# Learned estimates of DFT results for materials that may not exist (not first-principles results)

| Formula | Symmetry | Functional | Valence spin splitting [meV] |
|---|---|---|---|
| TlBiOS | P4/nmm | ML-r2SCAN + spin-orbit coupling | 0.00 |
| Ba₃Ac₂UN₆ | C2/m | ML-r2SCAN + spin-orbit coupling | 0.00 |
| Be₃MgSb₂O₉ | P3̄m1 | ML-r2SCAN + spin-orbit coupling | 0.00 |
| Na₃MoO₅ | P4₂/ncm | ML-r2SCAN + spin-orbit coupling | 0.00 |
| TlPO₃ | P2₁/c | ML-r2SCAN + spin-orbit coupling | 0.00 |
| Ag₃Na₂TlBr₆ | C2/m | ML-r2SCAN + spin-orbit coupling | 0.00 |
| C6H4Cl3CsPb2O3 | P21/m | ML-r2SCAN + spin-orbit coupling | 0.00 |
| KTlAl₂Cl₈ | R3̄ | ML-r2SCAN + spin-orbit coupling | 0.00 |
| RbLiCrO4 | P63 | ML-r2SCAN + spin-orbit coupling | 0.00 |
| C₈H₁₂FNO₂ | Cc | ML-r2SCAN + spin-orbit coupling | 0.02 |
| FrMgF4 | P4/mbm | ML-r2SCAN + spin-orbit coupling | 0.00 |
| ZnSiAsP | Cc | ML-r2SCAN + spin-orbit coupling | 2.45 |
| P₆H₈ClNO₂ | P1̄ | ML-r2SCAN + spin-orbit coupling | 0.00 |
| C₉H₉N₃O₅ | P1̄ | ML-r2SCAN + spin-orbit coupling | 0.00 |
| Ca2RhPaO6 | P21/c | ML-r2SCAN + spin-orbit coupling | 0.00 |
| N14H24Ag2F4O4S4 | P-1 | ML-r2SCAN + spin-orbit coupling | 0.00 |
| Ag₂ZnYF₇ | Imm2 | ML-r2SCAN + spin-orbit coupling | 2.15 |
| BiSrIO6 | P312 | ML-r2SCAN + spin-orbit coupling | 11.32 |
| N₆H₇BrO₃ | P2₁2₁2₁ | ML-r2SCAN + spin-orbit coupling | 2.12 |
| Cu2CdGeS4 | I-42m | ML-r2SCAN + spin-orbit coupling | 0.13 |
| Fr₂TeO₄ | Pnma | ML-r2SCAN + spin-orbit coupling | 0.00 |
| ZnGa₂Te₄ | Fdd2 | ML-r2SCAN + spin-orbit coupling | 0.08 |
| Zn₁₀H₁₀AuBrN₂S₂ | C2/c | ML-r2SCAN + spin-orbit coupling | 0.00 |
| AuAs₅S₈ | I4̄2m | ML-r2SCAN + spin-orbit coupling | 4.34 |
| RbCsZnBr₄ | P2₁/m | ML-r2SCAN + spin-orbit coupling | 0.00 |
| InBr2Cl | Amm2 | ML-r2SCAN + spin-orbit coupling | 2.64 |
| C₅H₈BrS₅O₆ | P1̄ | ML-r2SCAN + spin-orbit coupling | 0.00 |
| Ga₂Te₂BrF | Cm | ML-r2SCAN + spin-orbit coupling | 16.10 |
| KCa₂MnN₄ | Pmn2₁ | ML-r2SCAN + spin-orbit coupling | 0.03 |
| SrAgInS3 | P21/m | ML-r2SCAN + spin-orbit coupling | 0.00 |
| Tl2TeI4 | I4/m | ML-r2SCAN + spin-orbit coupling | 0.00 |
| Sr₈Ge₆Se₁₇ | C2/m | ML-r2SCAN + spin-orbit coupling | 0.00 |